compound; symmetry; case; method; remark; formation energy with Fermi level at valence band top (charge +2) [eV]
barium selenide; Fm-3m, cubic; O atom occupying a Se lattice site, growth conditions most conducive to defect formation; ML-r2SCAN+rVV10 with HSE06 band edges; further charges may be stable; 1.00
zinc germanium phosphide; I-42d, tetragonal; P self-interstitial, growth conditions most conducive to defect formation; ML-r2SCAN with HSE06 band edges; further charges may be stable; 2.68
HgBeSe2; Pna21, orthorhombic; Be self-interstitial, growth conditions most conducive to defect formation; ML-r2SCAN with HSE06 band edges; further charges may be stable; -0.04
MgHg3Te4; P-43m, cubic; La atom occupying a Mg lattice site, growth conditions most conducive to defect formation; ML-r2SCAN+rVV10 with HSE06 band edges; further charges may be stable; 1.04
CaCd3O4; P-43m, cubic; N atom occupying an O lattice site, growth conditions most conducive to defect formation; ML-r2SCAN with HSE06 band edges; further charges may be stable; 1.87
LiBaAs; P-6m2, hexagonal; Fe atom occupying a Li lattice site, growth conditions most conducive to defect formation; ML-r2SCAN+rVV10 with HSE06 band edges; further charges may be stable; 0.15
aluminum nitride; P42/mnm, tetragonal; W atom occupying an Al lattice site, growth conditions most conducive to defect formation; ML-r2SCAN with HSE06 band edges; further charges may be stable; -1.64
KDySe2; R-3m, rhombohedral; Se self-interstitial, growth conditions most conducive to defect formation; ML-r2SCAN+rVV10 with HSE06 band edges; further charges may be stable; 1.20
K2SiH2F4; C2/m; Nd on K's site, in the growth that favours it most; ML-r2SCAN with HSE06 band edges; further charges may be stable; -6.54
CaMoO4; I41/a; Mo vacancy, in the growth that favours it most; ML-r2SCAN with HSE06 band edges; further charges may be stable; 1.88
MgZnSe2; P-4m2, tetragonal; Se self-interstitial, growth conditions most conducive to defect formation; ML-r2SCAN+rVV10 with HSE06 band edges; further charges may be stable; 1.03
BaSrCu2S3; P212121, orthorhombic; S vacancy, growth conditions most conducive to defect formation; ML-r2SCAN with HSE06 band edges; further charges may be stable; 0.91
K2CaTiO4; Pmn21; K vacancy, in the growth that favours it most; ML-r2SCAN with HSE06 band edges; further charges may be stable; 1.43
Y2(CN2)3; C2/m; interstitial Cu, in the growth that favours it most; ML-r2SCAN with HSE06 band edges; further charges may be stable; -0.60
MnZn12Se9S5; Ibam; interstitial Se, in the growth that favours it most; ML-r2SCAN+rVV10 with HSE06 band edges; further charges may be stable; 1.70
antimony trisulfide; Pnma, orthorhombic; Sb self-interstitial, growth conditions most conducive to defect formation; ML-r2SCAN+rVV10 with HSE06 band edges; further charges may be stable; -0.14
Na8N2Se; I41md, tetragonal; N self-interstitial, growth conditions most conducive to defect formation; ML-r2SCAN with HSE06 band edges; further charges may be stable; 0.23
Cu4SnP10; R3m; N on P's site, in the growth that favours it most; ML-r2SCAN with HSE06 band edges; further charges may be stable; 2.25
Ca3In3NbTi2O14; P321, trigonal; Nb vacancy, growth conditions most conducive to defect formation; ML-r2SCAN with HSE06 band edges; further charges may be stable; 3.31
HfThO4; P-1, triclinic; O self-interstitial, growth conditions most conducive to defect formation; ML-r2SCAN with HSE06 band edges; further charges may be stable; 1.24
Cd3ZnS4; I-42m; S vacancy, in the growth that favours it most; ML-r2SCAN+rVV10 with HSE06 band edges; further charges may be stable; -0.92
SrSi4O9; P-6c2, hexagonal; Si self-interstitial, growth conditions most conducive to defect formation; ML-r2SCAN with HSE06 band edges; further charges may be stable; -2.65
As2Se3; C2/m; Si on As's site, in the growth that favours it most; ML-r2SCAN+rVV10 with HSE06 band edges; further charges may be stable; 0.84
Pr2ZnS4; Pnma, orthorhombic; Zn-on-Pr antisite defect, growth conditions most conducive to defect formation; ML-r2SCAN with HSE06 band edges; further charges may be stable; 0.80